monoclinic Lu1 O4 Ta1 (C2/c, no. 15) was studied in ML-r²SCAN, where its first-order pressure coefficient of the electronic gap equals -7 meV/GPa.
Within ML-r²SCAN, cubic ordered SrRu2Sn0.5Ge1.5 (Fm-3m, no. 225) is found to have an E_coh with spin-orbit coupling of 4.63 eV per atom.
Within ML-r²SCAN with HSE06 band edges, PdSn4 on GaN(000-1) (remark: this method failed a lab check) is found to have a p-type barrier height of 1.81 eV.
Within ML-r²SCAN+rVV10 shifted to the HSE06 gap, CsK2P (Fm-3m) is found to have a n(589 nm) of 3.18.
rhombohedral ordered Li0.5Na0.5CaCl3 (R3, no. 146) was studied in ML-r²SCAN+rVV10, where its in-plane electron effective mass m*_ab equals 0.50 m_0.
tetragonal Ag1 Sb1 Se2 (P4/mmm, no. 123) was studied in ML-r²SCAN+rVV10, where its Drude plasma energy (maximum over directions) equals 3.76 eV.
Within ML-HSE06, Sr4CS5 (I4) is found to have a linear birefringence of 0.052.
Within ML-r²SCAN+U, triclinic Bi1 Ca1 Fe4 Na3 O11 (P-1, no. 2) is found to have a width of the largest phonon bandgap of 3 cm^-1.